Estimates, from a fitted model

ML-estimated static dielectric constant:
Ca2PrNbO6 (space group C2/m) = 32.4
TmGdO3 = 21.6
Ba2Si2NiO7 = 8.8
K3.12P0.1V0.9O4 = 7.5
Pr2MgGeO6 = 19.8
TiCuO3 = 19.1
PrNdS3 = 20.4
SiRu2O6 = 19.0
MnGa2NiO6 (space group P21/c) = 16.4
GdSbS4 = 18.2
HoTiNbO6 = 25.6
AlGe3Sb2P = 24.4
YNbSe2O8 = 23.8
YScSe3 = 20.2
Ho2Zr2O7 = 34.5
BaFe2S0.3Se2.7 (space group Pnma) = 16.7
O6SbSr2Tb = 16.4
Sr5Sb2Ta2O15 = 21.9
Nb3O15Sr5Ta = 39.7
In2TeO2 = 19.1
Gd2PdO4 = 16.9
Ba2EuTaO6 (space group I4/m) = 35.4
La0.11Ni0.89MnO3 = 14.5
Yb3POBr4 (space group I4/mcm) = 12.3